A fitted model's guesses (not first-principles results):

ML-HSE run on Mn₇Pd₁₄C₃ (space group P1) finished: predicted band gap Eg = 0.00 eV
ML-HSE run on Cs₂Rb₄Te₃C₆S₆ (space group P3̄) finished: predicted band gap Eg = 2.57 eV